* NaTaO3/YGaO3, pseudomorphic on PbHf0.25Sn0.75O3(001): an ML model of a dielectric-dependent hybrid+SOC (remark: this method failed a lab check) VBO (NaTaO3 relative to YGaO3) 0.1 eV
* AgTa0.25Nb0.75O3/SrSnO3 on SrSnO3(001): an ML model of a dielectric-dependent hybrid+SOC (remark: this method failed a lab check) VBO (AgTa0.25Nb0.75O3 relative to SrSnO3) 1.3 eV
* SrxPb1−xHfO3 (x = 0.5)/SrZrO3, pseudomorphic on K0.5Na0.5NbO3(001): an ML model of a dielectric-dependent hybrid+SOC (remark: this method failed a lab check) VBO (Sr0.5Pb0.5HfO3 relative to SrZrO3) 1.3 eV
* β-Al0.75In0.5Ga0.75O3/β-Al1.25In0.25Ga0.5O3, pseudomorphic on β-Al1.25Ga0.75O3(001): an ML model of a dielectric-dependent hybrid+SOC (remark: this method failed a lab check) VBO (β-Al0.75In0.5Ga0.75O3 relative to β-Al1.25In0.25Ga0.5O3) 0.4 eV
* La0.5Bi0.5Sc0.25Lu0.75O3/Ba0.5Ca0.5Zr0.25Hf0.75O3 on CaZr0.5Ti0.5O3(001): an ML model of a dielectric-dependent hybrid+SOC (remark: this method failed a lab check) VBO (La0.5Bi0.5Sc0.25Lu0.75O3 relative to Ba0.5Ca0.5Zr0.25Hf0.75O3) 1.5 eV
* LaxBi1−xScO3 (x = 0.5)/KTaxNb1−xO3 (x = 0.75), pseudomorphic on LSAT(001): an ML model of a dielectric-dependent hybrid+SOC (remark: this method failed a lab check) VBO (La0.5Bi0.5ScO3 relative to KTa0.75Nb0.25O3) 1.3 eV
* KNbO3/YxBi1−xScO3 (x = 0.5), pseudomorphic on SrTiO3(001): an ML model of a dielectric-dependent hybrid+SOC (remark: this method failed a lab check) VBO (KNbO3 relative to Y0.5Bi0.5ScO3) -1.0 eV
* KSbO3/KNbO3, pseudomorphic on KTa0.75Nb0.25O3(001): an ML model of a dielectric-dependent hybrid+SOC (remark: this method failed a lab check) VBO (KSbO3 relative to KNbO3) -0.3 eV
* PbZr0.5Ti0.5O3/Ba0.5Pb0.5SnO3 on KTaO3(001): an ML model of a dielectric-dependent hybrid+SOC (remark: this method failed a lab check) VBO (PbZr0.5Ti0.5O3 relative to Ba0.5Pb0.5SnO3) 0.9 eV
* NaTaxSb1−xO3 (x = 0.75)/AgTaO3, pseudomorphic on KTaO3(001): an ML model of a dielectric-dependent hybrid+SOC (remark: this method failed a lab check) VBO (NaTa0.75Sb0.25O3 relative to AgTaO3) -0.8 eV
* BiGaO3/LaLuO3, pseudomorphic on LSAT(001): an ML model of a dielectric-dependent hybrid+SOC (remark: this method failed a lab check) VBO (BiGaO3 relative to LaLuO3) 0.4 eV
* PbZr0.5Ti0.5O3/SrSnO3 on LaInO3(001): an ML model of a dielectric-dependent hybrid+SOC (remark: this method failed a lab check) VBO (PbZr0.5Ti0.5O3 relative to SrSnO3) 1.4 eV
* CaHfxSn1−xO3 (x = 0.75)/BaxSr1−xGeO3 (x = 0.5), pseudomorphic on Sr0.5Ca0.5Zr0.75Ti0.25O3(001): an ML model of a dielectric-dependent hybrid+SOC (remark: this method failed a lab check) VBO (CaHf0.75Sn0.25O3 relative to Ba0.5Sr0.5GeO3) -0.7 eV
* SrxPb1−xTiO3 (x = 0.5)/CaxPb1−xZrO3 (x = 0.5), pseudomorphic on BaSnO3(001): an ML model of a dielectric-dependent hybrid+SOC (remark: this method failed a lab check) VBO (Sr0.5Pb0.5TiO3 relative to Ca0.5Pb0.5ZrO3) 0.0 eV
* PbTiO3/LaScxIn1−xO3 (x = 0.75), pseudomorphic on Ba0.5Pb0.5TiO3(001): an ML model of a dielectric-dependent hybrid+SOC (remark: this method failed a lab check) VBO (PbTiO3 relative to LaSc0.75In0.25O3) 1.1 eV
* β-(InxGa1−x)2O3 (x = 0.25)/β-Al0.75In0.5Ga0.75O3, pseudomorphic on β-Al0.75Ga1.25O3(−201): an ML model of a dielectric-dependent hybrid+SOC (remark: this method failed a lab check) VBO (β-In0.5Ga1.5O3 relative to β-Al0.75In0.5Ga0.75O3) 0.0 eV
* SrTiO3/SrZrxTi1−xO3 (x = 0.25), pseudomorphic on YLuO3(001): an ML model of a dielectric-dependent hybrid+SOC (remark: this method failed a lab check) VBO (SrTiO3 relative to SrZr0.25Ti0.75O3) 0.3 eV
* PbTiO3/Ba0.5Pb0.5Zr0.75Ti0.25O3 on NaTa0.25Sb0.75O3(001): an ML model of a dielectric-dependent hybrid+SOC (remark: this method failed a lab check) VBO (PbTiO3 relative to Ba0.5Pb0.5Zr0.75Ti0.25O3) 0.4 eV
* LaxBi1−xScO3 (x = 0.5)/SrSnO3, pseudomorphic on CaZrO3(001): an ML model of a dielectric-dependent hybrid+SOC (remark: this method failed a lab check) VBO (La0.5Bi0.5ScO3 relative to SrSnO3) 1.5 eV
* PbZrO3/Ba0.5Sr0.5TiO3 on KTa0.5Nb0.5O3(001): an ML model of a dielectric-dependent hybrid+SOC (remark: this method failed a lab check) VBO (PbZrO3 relative to Ba0.5Sr0.5TiO3) 0.5 eV
* YSc0.75In0.25O3/PbTiO3 on SrZr0.25Ti0.75O3(001): an ML model of a dielectric-dependent hybrid+SOC (remark: this method failed a lab check) VBO (YSc0.75In0.25O3 relative to PbTiO3) -1.2 eV
* SrTixGe1−xO3 (x = 0.75)/PbSnO3, pseudomorphic on LaGa0.75Sc0.25O3(001): an ML model of a dielectric-dependent hybrid+SOC (remark: this method failed a lab check) VBO (SrTi0.75Ge0.25O3 relative to PbSnO3) -0.4 eV
* Ba0.5Pb0.5Hf0.5Sn0.5O3/SrZrxHf1−xO3 (x = 0.75), pseudomorphic on YScO3(001): an ML model of a dielectric-dependent hybrid+SOC (remark: this method failed a lab check) VBO (Ba0.5Pb0.5Hf0.5Sn0.5O3 relative to SrZr0.75Hf0.25O3) 0.7 eV
* La0.5Bi0.5ScO3/SrZr0.25Sn0.75O3 on BaTi0.25Ge0.75O3(001): an ML model of a dielectric-dependent hybrid+SOC (remark: this method failed a lab check) VBO (La0.5Bi0.5ScO3 relative to SrZr0.25Sn0.75O3) 1.6 eV